BaHg$_2$GeS$_4$ (P3$_1$21, #152), neutral vacancy on the Hg sublattice ($\mathrm{V_{Hg}}$), Hg-rich by ML-r2SCAN -> E$_{form}$ 1.6 eV
VTi$_3$P$_6$ (R$\bar{3}$, #148), neutral vacancy on the P sublattice ($\mathrm{v_{P}}$), P-rich by ML-r2SCAN -> E$_{form}$ 1.5 eV
Bi$_3$Rh$_2$O$_7$ (Ccce, #68), neutral vacancy on the O sublattice ($\mathrm{V_{O}}$), O-rich by ML-r2SCAN -> E$_{form}$ 2.4 eV
ordered Hf$_{0.25}$Zr$_{0.5}$Ti$_{0.25}$Pt (P1, #1), neutral vacancy on the Pt sublattice ($\mathrm{V_{Pt}}$), Pt-rich by ML-r2SCAN -> E$_{form}$ 3.2 eV
KRa$_7$Sb$_3$Te$_3$ (R3, #146), neutral vacancy on the Te sublattice ($\mathrm{V_{Te}}$), Te-rich by ML-r2SCAN+rVV10 -> E$_{form}$ 4.6 eV
BaCdO$_3$ (P2$_1$/m, #11), neutral vacancy on the Cd sublattice ($\mathrm{V_{Cd}}$), Cd-rich by ML-r2SCAN+U -> E$_{form}$ 3.3 eV
Cs$_2$BeS (Fm$\bar{3}$m, #225), neutral vacancy on the S sublattice ($\mathrm{V_{S}}$), S-rich by ML-r2SCAN+rVV10 -> E$_{form}$ 5.0 eV
NaCuHgSnS$_4$ (I$\bar{4}$, #82), neutral vacancy on the S sublattice ($\mathrm{V_{S}}$), S-rich by ML-r2SCAN -> E$_{form}$ 1.5 eV
CuAlOS (P4/nmm, #129), neutral vacancy on the Cu sublattice ($\mathrm{V_{Cu}}$), Cu-rich by ML-r2SCAN -> E$_{form}$ -0.5 eV
CdTi$_4$(AsO$_4$)$_6$ (P$\bar{1}$, #2), neutral vacancy on the O sublattice ($\mathrm{V_{O}}$), O-rich by ML-r2SCAN -> E$_{form}$ 1.9 eV
Li$_2$GeS$_3$ (P6$_1$, #169), neutral vacancy on the Ge sublattice ($\mathrm{V_{Ge}}$), Ge-rich by ML-r2SCAN+rVV10 -> E$_{form}$ 2.8 eV
HfWMn4 (F-43m), neutral W vacancy, W-rich by ML-LDA -> E$_{form}$ 2.7 eV
copper zinc germanium sulfide (Amm2), neutral missing sulfur atom, sulfur chemical potential at its upper limit by ML-r2SCAN -> E$_{form}$ 2.1 eV
Sb2TeS5 (Cmcm), neutral Te vacancy, Te-rich by ML-r2SCAN+rVV10 -> E$_{form}$ 0.6 eV
Y6Zn4Sb3As3Rh2 (Cmcm), neutral Y vacancy, Y-rich by ML-r2SCAN -> E$_{form}$ 3.7 eV
ZrSnGe$_2$Se$_6$ (P312, #149), neutral vacancy on the Se sublattice ($\mathrm{V_{Se}}$), Se-rich by ML-r2SCAN+rVV10 -> E$_{form}$ 1.8 eV
AgIn$_3$As$_2$Se$_2$ (P$\bar{4}$m2, #115), neutral vacancy on the In sublattice ($\mathrm{V_{In}}$), In-rich by ML-r2SCAN -> E$_{form}$ 3.3 eV
Ti2IrO6 (Pbcn), neutral O vacancy, O-rich by ML-r2SCAN -> E$_{form}$ 3.4 eV
Mg$_2$In$_2$O$_5$ (Pbam, #55), neutral vacancy on the In sublattice ($\mathrm{V_{In}}$), In-rich by ML-r2SCAN -> E$_{form}$ 7.8 eV
Ag48PbS23 (Amm2), neutral Pb vacancy, Pb-rich by ML-r2SCAN -> E$_{form}$ 1.7 eV
Sr$_6$ScN$_5$ (P6$_3$/mcm, #193), neutral vacancy on the N sublattice ($\mathrm{V_{N}}$), N-rich by ML-r2SCAN -> E$_{form}$ 1.5 eV
ZnRh$_2$SiS$_6$ (Imm2, #44), neutral vacancy on the S sublattice ($\mathrm{V_{S}}$), S-rich by ML-r2SCAN+rVV10 -> E$_{form}$ 2.6 eV
NbNiSn (P63/mmc), neutral Nb vacancy, Nb-rich by ML-r2SCAN -> E$_{form}$ 0.8 eV
Ra$_3$Pd$_2$S (Cmmm, #65), neutral vacancy on the S sublattice ($\mathrm{V_{S}}$), S-rich by ML-r2SCAN+rVV10 -> E$_{form}$ 4.5 eV